# A fitted model's guesses for real and hypothetical materials (not simulated directly)

amorphous 39.9Al2O3-51.7SiO2-8.4MgO (mol%)
functional: ML-r2SCAN meta-GGA
remark: a learned potential made the glass
estimated gap with tail states: 4.37 eV

La2NiRuO6 (lanthanum nickel ruthenium oxide) (space group R-3, no. 148), (11-20) face
functional: ML-r2SCAN meta-GGA
ionization energy: 4.58 eV

pentatantalum trisilicide/N-terminated diamond(100) metal-semiconductor junction
functional: ML-r2SCAN meta-GGA
interface energy: 3.13 J/m²

Sr4Mn10V7P7O44 (space group I-4, no. 82)
functional: ML-r2SCAN+U
hole mass: 22.4 m_e

amorphous Sn42Zr32In26 oxide
functional: ML-r2SCAN+rVV10
remark: a learned potential made the glass
Young's modulus: 125 GPa

Hf-Pt compound HfPt4 (space group P4/m, no. 83)
functional: ML-r2SCAN meta-GGA
mean linear thermal expansion at 300 K: 8.6 ppm/K

In2Sr2O5/silicon heterojunction
functional: ML-r2SCAN with hybrid band edges
remark: a learned potential made the glass; this method failed a lab check
electron barrier: -0.39 eV

aluminum nitride/In0.3125Al0.25Ga0.4375N heterojunction grown on GaN(0001)
functional: ML-HSE06+SOC
remark: this method failed a lab check
electron barrier from the first layer into the second: -1.58 eV

Pt2Ga2P (platinum gallium phosphide) (space group P-3m1, no. 164), (01-11) face
functional: ML-r2SCAN meta-GGA
work function: 4.71 eV

BeCu on Si(001)
functional: ML-r2SCAN meta-GGA
interface energy: 1.22 J/m²

α-Ti3AlC2(0001)/tetragonal silver aluminum selenide (101) stack
functional: ML-r2SCAN+rVV10
remark: this method failed a lab check
work of separation: 2.64 J/m²

Ti2Nb2B4C3 (space group R-3m, no. 166), (0001) face
functional: ML-r2SCAN meta-GGA
work function: 6.38 eV

Mo2In4S13 (molybdenum indium sulfide) (space group P-1, no. 2), (10-1) face, from the bulk band edges
functional: ML-HSE06 hybrid DFT
ionization energy: 5.72 eV

ordered Ga0.5Al0.5N (space group I-42d, no. 122), N on the Al site (NAl)
functional: ML-r2SCAN with HSE06 band edges
remark: further charges may be stable
transition level above valence band (0/-1): 2.62 eV

MgNi2Al2 (space group P-3m1), (20-21) surface
functional: ML-RPBE
adsorption energy of H by RPBE: -0.43 eV

a-Hf0.65Sc0.27Al0.08O1.282N0.362
functional: ML-r2SCAN with HSE06's shift
remark: a learned potential made the glass; this method failed a lab check
estimated Tauc gap: 3.90 eV

Fe2CuGe (iron copper germanide) (space group Cmcm, no. 63)
functional: ML-r2SCAN meta-GGA
plasma frequency: 4.41 eV

K2Li2Ba4Ag4S3Te9 (space group P1, no. 1)
functional: ML-r2SCAN+rVV10
shear modulus: 14.2 GPa

Th12Sn3P2Ru3 (space group Cm, no. 8)
functional: ML-r2SCAN meta-GGA
plasma frequency: 1.72 eV

CdS0.8125Se0.1875/InAs0.6875P0.3125 on InAs0.1875P0.8125(001)
functional: ML-HSE06+SOC
remark: this method failed a lab check
electron barrier from the first layer into the second: -0.13 eV

CsPbPuCl6 (cesium lead plutonium chloride) (space group P-1, no. 2)
functional: ML-HSE06 hybrid DFT
estimated band gap: 3.50 eV

Na-La-Bi compound Na4LaBi2 (space group I-42d, no. 122)
functional: ML-G0W0 with spin-orbit coupling
estimated band gap: 0.60 eV

Ni-Pd compound NiPd2 (space group C2/m, no. 12)
functional: ML-r2SCAN meta-GGA
energy of formation: 0.01 eV/atom

Ca2Ga2Si (calcium gallium silicide) (space group C2/m, no. 12), (31-2) face
functional: ML-GGA-PBEsol
work function: 3.58 eV

niobium carbide/gallium nitride (0001) metal-semiconductor junction
functional: ML-r2SCAN with HSE06 band edges
remark: this method failed a lab check
electron barrier: 1.14 eV

Fe-Pt compound FePt4 (space group I4/m, no. 87), (121) face
functional: ML-r2SCAN meta-GGA
adsorption energy of N by r2SCAN: 0.30 eV

Mn3Al/alumina gate stack
functional: ML-r2SCAN meta-GGA
remark: a learned potential made the glass; this method failed a lab check
effective work function: 3.90 eV

La0.5Y0.5Al0.5Sc0.5O3/Ca0.5Pb0.5Hf0.25Ge0.75O3 heterojunction grown on KNbO3(001)
functional: an ML model of a dielectric-dependent hybrid+SOC
remark: this method failed a lab check
electron barrier from the first layer into the second: -2.06 eV

Ta13W6Pb (space group P4/mmm), (110) surface
functional: ML-r2SCAN meta-GGA
work function: 4.66 eV

K2HgSnTe4 (potassium mercury tin telluride) (space group I-4, no. 82), neutral K monovacancy (VK), K-rich
functional: ML-r2SCAN+rVV10
defect formation energy: 2.93 eV

a-NbO1.757N0.495
functional: ML-r2SCAN meta-GGA
remark: a learned potential made the glass
static dielectric constant: 29.2

GeTeS (space group P2_1/m, no. 11), (10-1) face
functional: ML-r2SCAN+rVV10
surface energy: 0.21 J/m2